Output of a DFT surrogate for known or invented materials (not first-principles results)

With an ML model of a dielectric-dependent hybrid+SOC, we obtain for a β-(In0.25Ga0.75)2O3/β-(In0.125Ga0.875)2O3 heterostructure, strained to β-Ga2O3 (−201) (remark: this method failed a lab check) an electron barrier from the first layer into the second of 0.12 eV.

Calculations on the (111) CaCoP surface in #129 with ML-r²SCAN+rVV10 yield a work function of 3.40 eV.

With an ML model of a dielectric-dependent hybrid+SOC, we obtain for a strontium zirconate/lead hafnate heterostructure, strained to PbHfO3 (001) (remark: this method failed a lab check) an electron barrier from the first layer into the second of -1.17 eV.

With ML-r²SCAN+rVV10, we obtain for the (001) InNb3O9 surface in #11 an ionization energy of 7.54 eV.